# Machine-learning estimates (not simulated directly)

orthorhombic GdAlO3(001)/cubic HfPdSn(110) heterojunction
functional: ML-r2SCAN+rVV10 with HSE06 band edges
remark: 4f levels left out
VBO (film − the substrate): -4.10 eV

orthorhombic CuSbS2(001)/orthorhombic CsPbBr3(010) heterojunction
functional: ML-r2SCAN+rVV10 with HSE06 band edges
VBO (film − the substrate): -0.05 eV